Approximate values: calculated results with some random noise added.

As for the CdSTe (31.25% Te)/CdS0.1875Se0.5Te0.3125 heterojunction, coherently strained to (001)-oriented CdS0.625Te0.375, the conduction band offset E_c(second layer) − E_c(first layer) with approximate HSE06 + SOC comes out at -0.34 eV.
The approximate HSE06 number for the binding energy of the complex (positive if bound) for (C_Al–V_Al)^{-7} from C_Al^{-3} + V_Al^{-3} + e⁻ of a C_Al-V_Al pair in corundum (Al2O3) (remark: the host may rearrange around C_Al–v_Al(-7); C_Al–v_Al(-7) may not be converged; the host may rearrange around C_Al(-3); v_Al can rearrange into a lower defect) is about -1.3 eV.
For a system consisting of the Cd impurity in Ir at T = 550 K, the approximate r²SCAN grain boundary segregation free energy is about -0.84 eV.
We report the approximate r²SCAN energy barrier for three-dimensional migration for platinum interstitial migration in GaAs (q = 0) as about 0.14 eV.
With exchange and correlation described by approximate r²SCAN, the ΔE_seg (GaAs bulk → interface) for oxygen substituted for arsenic at the interface of Al0.25Ga0.75As grown on GaAs(001) (1.56×10¹⁴ per cm²) is about -0.49 eV.
What does approximate HSE06 + SOC give for the valence band offset E_v(first layer) − E_v(second layer) of In0.3125Al0.6875As/In0.125Al0.875As on GaAs0.75Sb0.25(001)? -0.1 eV.
Q: What is the approximate r²SCAN impurity energy on the P sublattice in the first atomic plane of In0.5Ga0.5P, referenced to the principal interfacial site for selenium substituted for phosphorus at the interface of In0.5Al0.5P grown on In0.5Ga0.5P(001) (1.55×10¹⁴ per cm²)? A: 0.0 eV.
Result for P in place of Ge or Si at the interface of Si0.5Ge0.5 on Si(111) (1.95×10¹⁴ per cm²) (remark: the alloy is an ordered stand-in), approximate HSE06 level, ΔE for impurity transfer (bulk Si → bulk Si0.5Ge0.5): 0.2 eV.
If approximate r²SCAN is used for a S_O-Sr_Hf pair in monoclinic HfO2, the resulting binding energy of the complex (positive if bound) for (S_O–Sr_Hf)^{0} from S_O^{+2} + Sr_Hf^{-2} is 1.59 eV.
System: monolayer α-In2Se3 (tetrahedral In down) on Pt(111); functional: approximate r²SCAN+rVV10; W_ad (unrelaxed): 1.24 J m-2.
Question: For substitutional As on Ge or Si sites at the Si0.75Ge0.25/Si(110) interface (1.19×10¹⁴ per cm²) (remark: the alloy is an ordered stand-in), what is the ΔE_seg (Si0.75Ge0.25 bulk → interface) in approximate HSE06? Answer: about 0.01 eV.
The approximate HSE06 data give the energy barrier for three-dimensional migration for migration of the Li_Mg–V_Mg pair in MgO (q = -3) (remark: The guest and the vacancy have formal charges of one sign, so they may repel, and be kept together only by the definition) as about 1.07 eV.
Q: What is the approximate r²SCAN grain boundary segregation free energy for K in Mo at 400 K? A: about -2.20 eV.
Within the approximate r²SCAN+rVV10 with HSE06 band edges approximation, the conduction band offset E_c(film) − E_c(substrate) for Pm-3m Ca3SnO(110) on Pm-3m SrTiO3(110) takes the value 0.55 eV.
What does approximate r²SCAN give for the E_m (3D, upper bound) of Cl migration by the interstitial mechanism in Al2O3 (C2/m, θ-phase, charge -1)? 3.57 eV.
Using approximate r²SCAN with HSE06 band edges, we find that the n-type Schottky barrier for a film of AuCu3 on Ge(001) (remark: this method failed its lab check) is about 0.61 eV.
